Estimates from a network trained on simulations for real and hypothetical materials (not simulated directly).

When the In0.25Ga0.75As0.0625Sb0.9375/Mg0.0625Zn0.9375Te interface, pseudomorphic on GaSb(001) is calculated with ML-HSE06 + SOC (remark: this method failed a lab check), the VBM of In0.25Ga0.75As0.0625Sb0.9375 relative to Zn0.9375Mg0.0625Te is 0.81 eV.
We ran ML-HSE06 + SOC on In0.125Ga0.875P/Ge on GaAs0.625P0.375(001) (remark: this method failed a lab check) and found that its VBM of In0.125Ga0.875P relative to Ge is -1.05 eV.